However they are worded, all statements below give machine-learned estimates of the named method's results, not calculations or measurements. Some random noise has been added.

In the surrogate r2SCAN meta-GGA description of a substitutional N atom located at the Si(100)/amorphous SnO2 boundary (remark: an idealized interface; a learned potential made the glass), the segregation energy per atom (most stable interface position minus a position inside the semiconductor) is -2.04 eV.
The binding energy (positive if they attract) (between neutral defects) that surrogate HSE06 hybrid DFT assigns to the Zr(i)-Se(O) complex in bixbyite indium sesquioxide is about -0.4 eV.
The surrogate HSE06 hybrid DFT pairing energy (energy released on pairing) for neutral pair from neutral constituents for the Vac_{Ga}-Be_{Zn} complex in ZnGaInO₄ (P2/m, #10, chemically ordered alloy) is 0.41 eV.
The surrogate HSE06 hybrid DFT value of the E$_b$ (neutral pair from neutral constituents, isolated defects minus complex) for a F atom occupying a Se lattice site paired with a Na atom occupying a W lattice site in 2H-tungsten(IV) selenide (P6$_3$/mmc) is 1.9 eV.
Note on Nb substituting for W in the first coordination shell of the Zr_W substitutional defect in 1L-WSe2 (remark: all defects neutral): defect-pair binding energy with surrogate HSE06 hybrid DFT is 0.83 eV.
For the segregation energy (negative when the best interface site is more stable than a site inside the semiconductor) of substitutional Mg at an interface site in the V3Pd (relaxed from COD 1523039)/Si(110) stack (remark: an idealized interface), surrogate r2SCAN meta-GGA yields -2.9 eV.
Surrogate HSE06 hybrid DFT complex binding energy for neutral pair from neutral constituents (positive if bound) for a complex of a Fe substitutional on Si and the Ta interstitial in zinc-blende SiGe (an ordered alloy): 2.71 eV.
Result for a vacancy with one N and three Ga on neighbouring lattice sites in diamond cubic Si (Fd-3m) (remark: all defects neutral), surrogate HSE06 hybrid DFT level, total vacancy-dopant binding energy: 5.5 eV.
The relaxed work of separation (cost per unit area of detaching the film, with the impurity on the more favourable face) that surrogate r2SCAN meta-GGA assigns to CuZn(110) on Sr2TiO4(001) with O at 11.1 atoms per nm² where the two meet (remark: not checked against measurements) is 0.92 J m⁻².
Surrogate r²SCAN+rVV10 puts the relaxed work of separation for Ir(111)/Sr-terminated SrHfO3(010) with Cl at an areal density of 9.0 nm^-2 between film and substrate (remark: this method failed a lab check: a work of adhesion's change between two substrates) at 1.0 J m⁻².
Method: surrogate r2SCAN meta-GGA; property: dopant segregation energy (best interface site relative to the semiconductor interior, negative if the interface is preferred); structure: an interface between Pd5In3 and Ge(100) containing an extra B atom between lattice sites (remark: an idealized interface); value: -2.77 eV.
The surrogate HSE06 hybrid DFT functional places the binding energy (positive if they attract) (between neutral defects) for selenium on the germanium site complexed with silver on the germanium site in zinc-blende Si0.5Ge0.5 (ordered arrangement of the alloy atoms) at about 1.24 eV.
